Approximate values: calculated results with some random noise added.

Entry for a vertical MoSeTe/ZrS2 heterostructure of monolayers (remark: unreliable, as it has next to no gap; this method failed a lab check: barrier for holes): approximate r2SCAN+rVV10 with HSE06 band edges band offset VBM(ZrS2) − VBM(MoSeTe) = -1.5 eV.
Within the approximate r2SCAN+rVV10 with HSE06 band edges approximation, the band offset VBM(MoSTe) − VBM(Cu2WS4) for a vertical Cu2WS4/MoSTe heterostructure of monolayers (remark: this method failed a lab check: barrier for holes) takes the value 1.78 eV.
In this work, the band offset VBM(TeO2) − VBM(BN) for a vertical BN/TeO2 heterostructure of monolayers (remark: this method failed a lab check: barrier for holes) at the approximate r2SCAN+rVV10 with HSE06 band edges level is 0.37 eV.
Approximate r2SCAN+rVV10 with HSE06 band edges predicts the band offset VBM(MoSi2N4) − VBM(MgBr2) for a vertical MgBr2/MoSi2N4 heterostructure of monolayers (remark: this method failed a lab check: barrier for holes) to be 2.07 eV.
For the band offset VBM(PtTeS) − VBM(Mo0.75W0.25Te2) of a vertical MoxW1−xTe2 (x = 0.75)/PtTeS heterostructure of monolayers (remark: unreliable, as it has next to no gap; this method failed a lab check: barrier for holes), approximate r2SCAN+rVV10 with HSE06 band edges yields about -1.32 eV.
The short answer is that the approximate r2SCAN+rVV10 with HSE06 band edges band offset VBM(MoSe2) − VBM(PtSeS) for a vertical PtSeS/MoSe2 heterostructure of monolayers (remark: this method failed a lab check: barrier for holes) is about 0.6 eV.
Approximate r2SCAN+rVV10 with HSE06 band edges puts the band offset VBM(GeSe) − VBM(MoSe2) for a vertical MoSe2/GeSe heterostructure of monolayers (remark: this method failed a lab check: barrier for holes) at about 0.6 eV.
In approximate r2SCAN+rVV10 with HSE06 band edges, the band offset VBM(MoSe2) − VBM(Bi2Se3) associated with a vertical Bi2Se3/MoSe2 heterostructure of monolayers (remark: this method failed a lab check: barrier for holes) is about 1.06 eV.
At the approximate r2SCAN+rVV10 with HSE06 band edges level, the band offset VBM(HfS2) − VBM(PtTeSe) for a vertical PtTeSe/HfS2 heterostructure of monolayers (remark: this method failed a lab check: barrier for holes) is -0.79 eV.
Approximate r2SCAN+rVV10 with HSE06 band edges | a vertical arsenene/MoSi2N4 heterostructure of monolayers (remark: this method failed a lab check: barrier for holes) | band offset VBM(MoSi2N4) − VBM(arsenene) | -0.03 eV
Using approximate r2SCAN+rVV10 with HSE06 band edges, we find that the band offset VBM(PtTe2) − VBM(CdCl2) for a vertical CdCl2/PtTe2 heterostructure of monolayers (remark: this method failed a lab check: barrier for holes) is about 4.40 eV.
For a system consisting of PtO2 on GeBi2Te4 (remark: this method failed a lab check: barrier for holes), the approximate r2SCAN+rVV10 with HSE06 band edges band offset VBM(GeBi2Te4) − VBM(PtO2) is about 2.53 eV.
Using approximate r2SCAN+rVV10 with HSE06 band edges, we find that the band offset VBM(InSe) − VBM(LaOBr) for a vertical LaOBr/InSe heterostructure of monolayers (remark: this method failed a lab check: barrier for holes) is 1.4 eV.
Question: For a vertical MoS2/PdSe2 heterostructure of monolayers (remark: this method failed a lab check: barrier for holes), what is the band offset VBM(PdSe2) − VBM(MoS2) in approximate r2SCAN+rVV10 with HSE06 band edges? Answer: about 0.28 eV.
For a vertical antimonene/HgI2 heterostructure of monolayers (remark: this method failed a lab check: barrier for holes), we find the approximate r2SCAN+rVV10 with HSE06 band edges band offset VBM(HgI2) − VBM(antimonene) to be -1.53 eV.
Turning to a vertical LaOBr/PdSe2 heterostructure of monolayers (remark: this method failed a lab check: barrier for holes), the approximate r2SCAN+rVV10 with HSE06 band edges band offset VBM(PdSe2) − VBM(LaOBr) amounts to about 2.05 eV.
